Calculated results with some random noise added

approximate HSE gives F in an interstitial position paired with substitutional Sn in diamond-cubic Ge (space group Fd-3m) a pairing energy (positive if bound) for Sn_Ge^0 + F_i^- → (Sn_Ge–F_i)^- of -0.02 eV.